Estimated by a model fitted to DFT

Crystal	System	Method	Remark	Thermodynamic -1/-2 level above the valence band [eV]
polar orthorhombic HfO2	single Hf vacancy next to Lu substituting for Hf	ML-estimated HSE06	shallow levels aren't counted	1.87